Estimates for ideal, clean interfaces

We ran ML-estimated r2SCAN+rVV10 on monoclinic Ni3Sn4(001) on orthorhombic InS(100) (remark: this method failed a lab check: work of separation) and found that its work of separation is 0.8 J/m².
We ran ML-estimated r2SCAN+rVV10 on P63/mmc Hf2S(0001) on P63/m PrBr3(10-10) (remark: this method failed a lab check: work of separation) and found that its work of separation is 1.1 J/m².
When tetragonal TiGa3(101) on orthorhombic PtSi(011) is calculated with ML-estimated r2SCAN+rVV10, the work of separation is 2.4 J/m².
When cubic NiSi2(111) on cubic VIr3(100) is calculated with ML-estimated r2SCAN+rVV10, the work of separation is 4.4 J/m².
We ran ML-estimated r2SCAN+rVV10 on P6/mmm HfB2(0001) on Pm-3m YMg(100) and found that its work of separation is 4.3 J/m².
We ran ML-estimated r2SCAN+rVV10 on Pm-3m ScPt3(100) on P63/mmc Zn(10-10) and found that its work of separation is 3.4 J/m².
When cubic NdPt2(110) on orthorhombic GdGaO3(001) is calculated with ML-estimated r2SCAN+rVV10 (remark: this method failed a lab check: work of separation), the work of separation is 2.1 J/m².
When cubic LaPt2(111) on hexagonal Zn(0001) is calculated with ML-estimated r2SCAN+rVV10, the work of separation is 2.2 J/m².